# Properties predicted by machine learning for possibly hypothetical materials (not simulated directly)

crystal & space group & theory & shear elastic modulus [GPa] \\
\hline
Cu$_2$Ti$_2$Y & I4/mmm & ML-r²SCAN & 40.1 \\